Machine-learning estimates, not calculations

At the estimated r2SCAN+rVV10 level, hcp Tl (10-11) grown on orthorhombic PdGe (111) shows an interfacial work of separation of 1.68 J/m^2. At the estimated r2SCAN+rVV10 level, Fm-3m ZrN(100) on P63/mmc Sr(10-11) shows an interfacial work of separation of 1.04 J/m^2. At the estimated r2SCAN+rVV10 level, cubic HfN (100) grown on hexagonal InGaO3 (10-12) (remark: this method failed a lab check: work of separation) shows an interfacial work of separation of 3.3 J/m^2. According to estimated r2SCAN+rVV10, L12 ScRh3 (111) grown on hexagonal Mo2GaC (0001) has an interfacial work of separation of 5.05 J/m^2. At the estimated r2SCAN+rVV10 level, tetragonal Ta2Ni (211) grown on α-BiTaO4 (010) (remark: this method failed a lab check: work of separation) shows an interfacial work of separation of 2.15 J/m^2. According to estimated r2SCAN+rVV10, P4/nmm TaMoN(001) on R-3m CuInO2(11-20) (remark: this method failed a lab check: work of separation) has an interfacial work of separation of 1.85 J/m^2. At the estimated r2SCAN+rVV10 level, hexagonal Nd (0001) grown on tetragonal AgAlS2 (110) (remark: this method failed a lab check: work of separation) shows an interfacial work of separation of 1.83 J/m^2. According to estimated r2SCAN+rVV10, orthorhombic LaOS (110) grown on trigonal Sm2O2S (01-11) has an interfacial work of separation of 0.82 J/m^2.